Learned estimates of DFT results (not calculations)

Within ML-hybrid DFT (HSE06), Mg2ZnCdTe4 [P-1, No. 2] is found to have a predicted energy band gap of 2.58 eV. Rb2CoF6 [Fm-3m, No. 225] was studied in ML-r2SCAN+U+rVV10, where its shear modulus equals 10.5 GPa. Within ML-DD-RSH-CAM, a Ca-on-Si antisite in Ca5Si3O11 [P-1, No. 2] (remark: further charges may be stable) is found to have an E(0/−) - E_VBM of 3.18 eV. Within ML-DFT (r2SCAN), BaCuNbO6 [C2, No. 5] is found to have a bulk modulus of 86 GPa. Within ML-DFT (r2SCAN), Mg3Zr2Hg4 [R-3c, No. 167] is found to have a direction-averaged coefficient of linear thermal expansion (CLTE) at 300 K of 16.5 10⁻⁶/K. amorphous Ti0.9Sm0.1O1.19N0.51 on SiGe was studied in ML-r2SCAN with hybrid band edges (remark: a learned potential made the glass; this method failed a lab check; 4f levels left out), where its conduction band offset (insulator relative to the semiconductor) equals 0.26 eV. Within ML-r2SCAN+rVV10 with HSE06 band edges, a Zn-on-Te antisite in ordered Hg0.5Zn0.5Te [P-4m2, No. 115] (remark: further charges may be stable) is found to have an E(+/0) - E_VBM of 0.51 eV. Within an ML model of a dielectric-dependent hybrid with spin–orbit coupling, the LaAlO3–Ag0.5Na0.5TaO3 heterointerface (substrate: BiAl0.75Sc0.25O3(001)) (remark: this method failed a lab check) is found to have a conduction band offset E_c(second layer) − E_c(first layer) of -1.60 eV. Cs3Pa2PuO9 [P-3m1, No. 164] was studied in ML-DFT (r2SCAN), where its electron effective mass equals 24.3 mₑ. Within ML-DFT (r2SCAN), amorphous B77Al16Hf7 oxide (remark: a learned potential made the glass) is found to have a static dielectric constant of 4.69. LiTl2Cr3Sn2F20 [Cmm2] (at 300 K) was studied in ML-r2SCAN+U, where its monoisotopic lattice thermal conductivity equals 0.75 W/mK. Within ML-r2SCAN on a learned potential's paths, Pt vacancy hopping in HoPtSn [P-62m, No. 189] (path: the easiest) is found to have a migration energy barrier of 2.08 eV. Within ML-DFT (r2SCAN), Ba4B3P4AuO20 [P-1] is found to have an electron effective mass of 17.9 mₑ. Within ML-r2SCAN with HSE06 band edges, a F atom occupying an O lattice site in Y2Hf2O5Se2 [I4/mmm, No. 139] (at the defect's most favorable μ limit) (remark: further charges may be stable) is found to have a formation energy ΔE_f with the Fermi level at the center of the bandgap of 0.44 eV. Sr2Ca6ScGa3Tc9Ir3 [P63/mmc] was studied in ML-r2SCAN, quasi-harmonic to first order, where its r²SCAN orientation-averaged coefficient of linear thermal expansion at 300 K equals 9.5 10⁻⁶/K. Within ML-r2SCANh, Ag3SbS4 [Pmn2_1, No. 31] (remark: without LO-TO splitting) is found to have a highest phonon wavenumber at q = 0 (without LO–TO splitting) of 366 cm^-1. glassy ZrO2–TiO2–SiO2–Nb2O5 (35.5 mol% ZrO2, 35.5 mol% TiO2, 21.5 mol% SiO2, 7.5 mol% Nb2O5) was studied in ML-r2SCAN with HSE06's shift (remark: a learned potential made the glass; this method failed a lab check), where its predicted Tauc optical gap equals 4.33 eV. Cu2TeSiO4(001) surface [I-42m, No. 121] (from the bulk band edges) was studied in ML-DFT (r2SCAN), where its ionization potential (IP) equals 4.79 eV. Within ML-r2SCAN+rVV10, lanthanum niobate [C2/c, No. 15] is found to have a predicted energy band gap of 4.27 eV. Within an ML model of a dielectric-dependent hybrid with spin–orbit coupling, Ba0.5Sr0.5Zr0.25Ge0.75O3/NaTaO3 on SrZrO3(001) (remark: this method failed a lab check) is found to have a conduction band offset E_c(second layer) − E_c(first layer) of 0.09 eV. Within ML-r2SCAN+rVV10 with HSE06 band edges, a Pt3Sn(111) contact to monolayer MoTe2 (remark: this method failed a lab check) is found to have an E_c − E_F at the interface of 0.67 eV. Si(110) covered by YNi, with segregated Se was studied in ML-r2SCAN with HSE06 band edges (remark: this method failed a lab check), where its E_c − E_F at the interface equals 0.42 eV. Within ML-r2SCAN+U, RbFe(HVO3)2 [P6_3mc, No. 186] is found to have a ΔE_f of -1.92 eV atom⁻¹. The (100) surface of C12H13ClN2O [Pmn21] (from the bulk band edges) was studied in ML-hybrid DFT (HSE06), where its ionization potential (IP) equals 6.08 eV. the Ge0.9375Si0.0625–Ge0.78125Si0.21875 heterointerface (substrate: ZnS0.25Te0.75(001)) was studied in ML-HSE06 with spin–orbit coupling (remark: this method failed a lab check), where its valence band offset E_v(first layer) − E_v(second layer) equals 0.09 eV. thulium tantalate(110) surface [C2/c, No. 15] (from the bulk band edges) was studied in ML-DFT (r2SCAN) (remark: 4f levels left out), where its ionization potential (IP) equals 5.83 eV. Within ML-DFT (r2SCAN), the (10-11) surface of LaMgPd2P2 [P-3m1] is found to have a surface formation energy of 0.97 J m-2. Within ML-r2SCAN+rVV10 with HSE06 band edges, O on Cl's site in Na4PbCl6 [Cmcm] (remark: further charges may be stable) is found to have an E(+/0) - E_VBM of 1.28 eV. Within ML-DFT (r2SCAN), a dilute Mg solute in bct indium is found to have a solution energy E_sol (elemental solute reference) of -0.02 eV. Li5V12O30 [P2/m] was studied in ML-DFT (PBEsol), where its predicted energy band gap equals 0.00 eV. ZnSnNF9 [P-1, No. 2] was studied in ML-r2SCAN and HSE06, where its static k value equals 5.19. Within ML-DFT (r2SCAN), amorphous Zr34Ni45Cu11W10 (remark: a learned potential made the glass) is found to have a formation energy per atom (E_form) of -0.16 eV atom⁻¹.